Predictions of a model fitted to DFT for real and hypothetical materials

ML-r2SCAN shifted to the HSE06 gap predicts that GaSiCN [#156] has a Δn at 589 nm of 0.056.
ML-r2SCAN shifted to the HSE06 gap predicts that Li4CoIrO6 [#5] has a Δn at 589 nm of 1.02.